Crystal  Theory  Unrelaxed interfacial cleavage energy [J/m2]
monolayer h-BN on Ti2CCl2  ML-r²SCAN+rVV10  0.26
monolayer PtSe2 on PtTe  ML-r²SCAN+rVV10  0.35
Sn (100)/single-layer BiOCl junction  ML-r²SCAN+rVV10  0.27
Sc (0001)/single-layer MoSSe (S side down) junction  ML-r²SCAN+rVV10  3.03
monolayer WSi2N4 on CuZn(110)  ML-r²SCAN+rVV10  0.36
monolayer PdS2 on Tl(0001)  ML-r²SCAN+rVV10  0.52
Cu (100)/single-layer HfSe₂ junction  ML-r²SCAN+rVV10  0.94
HfSiS/single-layer TiS₃ junction  ML-r²SCAN+rVV10  0.33
NiSi₂ (110)/single-layer GaTe junction  ML-r²SCAN+rVV10  0.34
CoSi₂ (111)/single-layer phosphorene junction  ML-r²SCAN+rVV10  1.28
TaC (100)/single-layer GaTe junction  ML-r²SCAN+rVV10  0.56
monolayer GaTe on Pb(100)  ML-r²SCAN+rVV10  0.28